1. InGaAs (87.5% In)/Al0.5625Ga0.4375As0.375Sb0.625 heterostructure, coherently strained to (001)-oriented InP: ML-HSE06+SOC (remark: this method failed a lab check) band offset CBM(Al0.5625Ga0.4375As0.375Sb0.625) − CBM(In0.875Ga0.125As) 1.20 eV
2. Ru2ThGe2 (P21/m): ML-PBEsol rigidity modulus 57 GPa